Estimated by a model fitted to DFT

{"formula": "zinc-blende ZnSe", "case": "interstitially diffusing P carrying total charge +1", "xc": "surrogate r2SCAN", "hopping barrier for long-range diffusion [eV]": 0.72}
{"formula": "Si", "sg": "Fd-3m", "case": "Sn(Si) diffusing via V(Si) with charge +1, diamond-cubic", "xc": "estimated HSE06", "activation energy for migration [eV]": 1.94}
{"formula": "α-Al2O3", "case": "Li on Al's site next to Y on Al's site", "xc": "estimated HSE06", "neutral complex dissociation energy [eV]": 0.74}
{"formula": "zircon, ZrSiO4", "case": "complex of the Re-on-Si substitution and Cr at an interstitial site at nearest-neighbour separation", "xc": "ML-estimated HSE06", "neutral complex dissociation energy [eV]": 1.34}
{"formula": "bixbyite In2O3", "case": "nearest-neighbor pair of interstitial potassium and interstitial hydrogen", "xc": "surrogate HSE06", "binding energy evaluated at mid-gap [eV]": -0.19}
{"formula": "garnet Y₃Al₅O₁₂", "sg": "Ia3̄d, No. 230", "case": "vanadium diffusing interstitially, doubly positive", "xc": "estimated DFT (r2SCAN)", "migration barrier [eV]": 1.13}
{"formula": "4H-SiC", "case": "single Bi atom replacing C adjacent to substitutional O on the C site", "xc": "surrogate HSE06", "remark": "shallow levels aren't counted", "ε(+1/0) above the valence band maximum [eV]": 2.66}
{"formula": "HfO2", "sg": "No. 29", "case": "pair made of interstitial lithium and interstitial vanadium", "xc": "ML-estimated HSE", "remark": "shallow levels aren't counted", "trap level Et − Ev (2-/3-) [eV]": 5.88}
{"formula": "CuAu-type InGaAs2", "case": "interstitial Ni next to interstitial O, an ordered alloy", "xc": "ML-HSE06", "binding energy (positive if they attract) (Ni_i(+2) + O_i(0) → Ni_i–O_i(+2)) [eV]": 0.2}
{"formula": "rhombohedral LaAlO3", "case": "Pt interstitial, q = +1", "xc": "ML-estimated r2SCAN", "long-range migration barrier [eV]": 1.88}
{"formula": "bixbyite Sc2O3", "case": "-4 state of Cd_Sc bound to a nearest-neighbour Sc vacancy", "xc": "surrogate r2SCAN", "hopping barrier for long-range diffusion [eV]": 2.37}
{"formula": "baddeleyite (ZrO2)", "case": "complex of Nb at a Zr site and a Cr interstitial", "xc": "ML-predicted HSE06", "remark": "shallow levels aren't counted", "transition level above valence band (0/-1) [eV]": 4.4}
{"formula": "orthorhombic Si2N2O", "case": "Ca substituting for Si next to a V_O vacancy", "xc": "surrogate HSE06", "pair binding energy for a Fermi level at the conduction band's bottom [eV]": 0.06}
{"formula": "BeO", "sg": "P63mc", "case": "S migration by the interstitial mechanism, wurtzite, charge -2", "xc": "ML-estimated r2SCAN", "diffusion barrier [eV]": 2.28}
{"formula": "Hf0.5Zr0.5O2 in hafnia's polar orthorhombic form, with Hf and Zr in alternate (001) planes", "case": "magnesium substituting for hafnium next to a copper atom at an interstitial site", "xc": "estimated HSE06", "energy lowering upon pairing, Mg_Hf(-1) + Cu_i(+2) → Mg_Hf–Cu_i(+1) [eV]": 1.46}
{"formula": "2H-WS2", "case": "Mg atom occupying a W site next to substitutional Ta on the W sublattice", "xc": "estimated HSE06", "remark": "shallow levels aren't counted", "-2/-3 level, VBM-referenced [eV]": 1.34}